Crystal & Symmetry & System & Functional & Work function [eV] \\
\hline
As1 N2 Pr3(0 0 1) surface & Pmmn & - & ML-r2SCAN & 2.77 \\
Pt3S & Cmcm & (112) surface & ML-r2SCAN & 5.46 \\